# Surrogate-model predictions for possibly hypothetical materials (not first-principles results)

ML-r2SCAN+rVV10 run on barium zirconate (110) on aluminum antimonide (110) (remark: this method failed a lab check) finished: work of separation = 1.44 J/m2
ML-r2SCAN+rVV10 run on Fm-3m Pd(100) on Pnma BiCuS2(100) (remark: this method failed a lab check) finished: work of separation = 2.05 J/m2
ML-r2SCAN+rVV10 run on ceria(111) on AlGa3N4(010) [wurtzite (11-20)] (remark: this method failed a lab check) finished: work of separation = 1.71 J/m2
ML-r2SCAN+rVV10 run on magnesium oxide (100) on YNiSb(100) (remark: this method failed a lab check) finished: work of separation = 0.88 J/m2